Estimates, from a fitted model

For each compound: ML-estimated thermal conductivity [W/m·K]; ML-estimated bulk modulus B [GPa]
LaMn3P3 2.9 81
Al6Pb5S14 [No. 11] 1.1 33.4
H3Mn2SbO6 2.5 90
Li2HgO2 4.4 53
SnFPbBiS3 0.59 40.5
Ca0.931Mg2.061Al0.0077In0.0003 48 31.7
Cs3AgS2 [No. 14] 0.59 16.4
EuAlSe3 [Pnma] 1.3 47.4
LiY0.6Lu0.4F4 4.3 84
Ti(BrO3)4 1.7 27.3
BaNa4Se3 2.3 28.5
Gd3NbO7 1.0 132
CuCr0.6Sn1.4S4 1.1 67
ZrIn2S5 1.5 61
Cl5RbSn2 0.57 17.2
TiO3 4.9 85
Rb2NaBr3 1.2 15.6
Ca0.48Tb0.52MnO3.036 2.7 176
RbAsF6·3H2O 0.8 15.6
Ca4LaAl3O10 2.0 120
Tl3SbTe3 0.34 18.1
In4S3 1.0 34.1
PtSb2Ti6 10 130
Cs8GeS6 0.49 16.9
Fe0.75Yb1.25Si2O7 4.4 140
TbSbTe2O [P4/nmm] 1.2 48.7
Cu3NbS1.05Se2.95 2.6 40.2
Ca0.204Sr0.8Mg0.982Mn0.003Fe0.011C2O6 3.4 92
Sm2GeO5 [C2/c] 2.9 99
Gd4Au1.7Ga0.3S9 1.3 73
Nb2MgSe6 2.5 45.3
CsPtAs 2.4 47.8